Task: estimate the ML-r²SCAN result for V₈Ru₃Pd (space group P4/mmm, #123).
Answer: predicted band-gap energy 0.0 eV

Task: estimate the ML-r²SCAN result for InTa₃₁P₃₂ (space group Pm3̄m, #221).
Answer: shear modulus μ 82 GPa

Task: estimate the ML-r²SCAN result for a (101) slab of Y₅O₄ (space group I4/m, #87).
Answer: workfunction 2.9 eV

Q: What does ML-r²SCAN+rVV10 give for YAu₃S₃ (space group R3̄, #148) (temperature: 300)?
A: The Tr(κL)/3 of the isotopically pure material at 300 K (BTE, r2SCAN functional) is 0.8 W/m-K.

Task: estimate the ML-r²SCAN+rVV10 result for Pnma Ca₃AsN(100) on I4/mmm Na₂HgO₂(001), lattice match 2 (remark: this method failed a lab check).
Answer: work per unit area to separate the interface into two free surfaces 0.8 J/m^2

Task: estimate the ML-r²SCAN+rVV10 result for CsAg₂InS₃ (space group P2₁/c, #14).
Answer: valence-band hole effective mass 1.3 m0

Task: estimate the ML-r²SCAN result for O in Cu at 650 K.
Answer: Gibbs energy of GB segregation -0.8 eV

Task: estimate the ML-r²SCAN+rVV10 result for NdSb₂Se (space group Cmcm, #63).
Answer: E_form -1.1 eV per atom